Estimated by a model fitted to DFT

1. Pm-3m NdZn(110) on Pm-3m RuAl(110): ML-estimated r2SCAN+rVV10 work of separation W_sep 3.3 J/m2
2. Pm-3m NbIr3(110) on Fm-3m K2PdCl6(110): ML-estimated r2SCAN+rVV10 (remark: this method failed a lab check: work of separation) work of separation W_sep 2.15 J/m2